Estimates, from a fitted model

Columns: ML-estimated Debye temperature Θ_D [kelvin]; ML-estimated formation enthalpy [eV/atom]; ML-estimated bulk modulus [GPa]; ML-estimated thermal conductivity [W/(m K)]
CeBRh4: 322 -0.65 193 18.0
copper indium sulfide CuIn2S4: 252 -0.64 69 1.97
lanthanum cerium telluride La0.8Ce0.2Te: 177 -1.79 57 7.7
BeGeSn3As4: 264 -0.14 54 2.23
titanium silicide Ti6Si5 (P6_3/mmc): 600 -0.82 151 10.1
manganese platinum palladium boride Mn2.15Pt3Pd2B2: 264 -0.43 199 14.2
zinc bismuth oxide Zn2BiO: 177 -0.70 63 12.6
Pr4MgPd intermetallic: 170 -0.38 43.4 1.03
tantalum palladium boride TaPd2B2: 352 -0.50 252 21.0
KPt2Te3: 148 -0.55 31.4 2.11
Tm2SiS5: 297 -1.76 67 1.71
Hf(MnSi)2: 466 -0.56 156 11.2
scandium palladium silicide ScPd2Si2 (I4/mmm): 344 -0.85 152 31.7
V0.3Mo0.7 intermetallic: 445 -0.10 236 121
SrMg2As2 (I4/mmm): 346 -1.08 48.5 5.7
lutetium manganese nitride LuMnN2: 439 -1.24 166 9.2